Estimates for ideal, clean interfaces

Compound  Theory  Remark  W_sep [J/m^2]
Cr3Si (110)/cubic ZrO2 (110)  estimated r²SCAN+rVV10  this method failed a lab check: work of separation  3.12
In (110)/AlInAs2 (112) [zincblende (110)]  estimated r²SCAN+rVV10  this method failed a lab check: work of separation  0.82
Cu2CdSnTe4 (001)/CsGeI3 (11-20)  estimated r²SCAN+rVV10  -  0.19
TiSi (001)/ε-GaSe (0001)  estimated r²SCAN+rVV10  this method failed a lab check: work of separation  0.71